compound & space group & functional & result \\
\hline
TmAlB₄ & Pbam & ML-DFT-r2SCAN & vibrational free energy (50 K) 91.3 meV/atom \\
Sr2AuBi7 & P4mm & ML-DFT-r2SCAN & elastic constant (C66) 9.5 GPa \\
La2Cu4ZnGa3 & P-4m2 & ML-DFT-r2SCAN & resistivity times mean free path 13.5 ×10⁻¹⁶ Ω m² \\
C18H14As & C2/c & ML-r²SCAN+rVV10 & hole mass (along c) 5.6 m_e \\
Y₂Al₅GaSiPt₄ & P1 & ML-DFT-r2SCAN & unscreened plasma energy of free electrons 4.63 eV \\
Sc3Ti2Bi2Te3 & P2/m & ML-r²SCAN+rVV10 & lowest plasmon 16.8 eV \\
Ba₂GaSiP & P1 & ML-r²SCAN+rVV10 & universal anisotropy index 1.00 \\
Ca₁₃HfMg₃VRh & P4mm & ML-DFT-r2SCAN & interband ε2 (2 eV) 7.9 \\